ML estimates for materials that may not exist:

* NaCaBi (P-62m): ML-r²SCAN+rVV10 C33 59 GPa